ML-r2SCAN predicts that KNaFeGeO4 in I-4, tetragonal (at 300 K) has an isotopically pure lattice thermal conductivity of 2.44 W m-1 K-1. ML-r2SCAN predicts that CaAl2SiO6 in C2/c, monoclinic has an electron effective mass m* of 0.47 m_e.